Au2 Ba5 (space group C2/c), (10-1) surface by ML-r2SCAN → adsorption energy of COOH by r2SCAN -2.33 eV
Bi2 La6 N1 O1 (space group Fm-3m), (331) surface by ML-r2SCAN+rVV10 → work function 2.87 eV
amorphous SiO2/HfO2 with an oxide layer of Sc by ML-r2SCAN (remark: a learned potential made the glass; this method failed a lab check; the HfO2 is largely crystalline) → threshold shift -0.118 V
interface of Hg0.5625Zn0.4375S0.5Se0.5 with Ga0.1875Al0.8125As (substrate: GaAs(001)) by ML-HSE06+SOC (remark: this method failed a lab check) → hole barrier from the first layer into the second -0.21 eV
magnesium indium telluride (MgIn2Te4) (space group I-4), neutral Te vacancy defect (Vac_{Te}), Te-rich chemical potentials by ML-r2SCAN+rVV10 → formation energy 2.12 eV
P21 HfZrO4(001) [ferroelectric hafnia (100)] on P63mc CdSe(10-10) by ML-r2SCAN+rVV10 with HSE06 band edges → valence offset (film less substrate) -2.56 eV
Zn(10-10)–PbI2 monolayer interface by ML-r2SCAN+rVV10 → unrelaxed work of separation 0.25 J/m²
silicon carbide (SiC) (space group F-43m), Mo replacing Si (Mo_{Si}), at the defect's most favorable μ limit by ML-r2SCAN with HSE06 band edges (remark: further charges may be stable) → formation energy with Fermi level in mid gap 3.36 eV